Rough figures, taken from calculations and perturbed at random.

With the approximate DFT (r2SCAN) functional, the VBO (InAs relative to GaSb) for the interface of InAs on GaSb(001) works out to -0.3 eV.
The approximate hybrid DFT (HSE06) functional places the ε(0/+1) − Ev for the Se–Au complex (SeSi–AuSi) in diamond cubic Si (Fd3̄m) at about 0.74 eV.
Within the approximate r²SCAN+rVV10 with HSE06 band edges approximation, the CBO (Cd₂GeAs₄ relative to BaS) for Pnma Cd2GeAs4(001) on Fm-3m BaS(100) takes the value -1.19 eV.
For the ε(−1/0) − Ev of the Sc–Li complex (ScAl–LiAl) in wurtzite AlN (P6₃mc), approximate hybrid DFT (HSE06) yields about 0.49 eV.
For a Σ27(115) grain boundary in Rh with O in hole 1, the segregation energy normalised per defect at the approximate r²SCAN (VASP, on a learned potential's structure, cutoff ev: 450, mesh ang: 32, semicore: True) level of theory is -1.51 eV.
Approximate r²SCAN+rVV10 | tetragonal PdHg (111) on a cubic PtSn₂ (110) substrate | work of separation | 1.58 J/m²
The CBO (CdPSe₃ relative to arsenene) for a vertical CdPSe₃/arsenene heterostructure of monolayers, according to approximate r²SCAN+rVV10 with HSE06 band edges, is -0.1 eV.
Property: ε(+1/+2) − Ev; system: the vacancy–P complex (VHf–PSi) in hafnon (HfSiO₄) (remark: the host may rearrange around P_Si–v_Hf(+2); the host may rearrange around P_Si–v_Hf(+1); P_Si–v_Hf can rearrange into a lower defect); approximate hybrid DFT (HSE06) value: 0.92 eV.
In the case of Zn substituting for Ge at the interface between GaAs and the Ge(001) substrate (1.55×10¹⁴ per cm²), the interfacial segregation energy (Ge bulk reference) from approximate DFT (r2SCAN) is about -0.51 eV.
